Estimated by a model fitted to DFT

| formula | space group | case | theory | remark | result |
|---|---|---|---|---|---|
| 2H-WSe2 | - | complex of lanthanum incorporated on the tungsten sublattice and molybdenum incorporated on the tungsten sublattice | ML-HSE06 hybrid DFT | shallow levels aren't counted | double acceptor level (-1/-2) above E_v 1.01 eV |
| rutile TiO2 | - | complex of tantalum incorporated on the titanium sublattice and a beryllium interstitial defect | estimated HSE06 hybrid DFT | shallow levels aren't counted | transition level (+3/+1) above E_v 3.06 eV |
| quartz (SiO2) | P3221 | complex of gallium incorporated on the oxygen sublattice and strontium incorporated on the silicon sublattice | estimated HSE06 hybrid DFT | shallow levels aren't counted | triple donor level (+3/+2) above E_v 1.53 eV |
| α-Al2O3 | R-3c | complex of sulfur incorporated on the oxygen sublattice and titanium incorporated on the aluminum sublattice | surrogate HSE06 hybrid DFT | shallow levels aren't counted | transition level (+5/+3) above E_v 0.17 eV |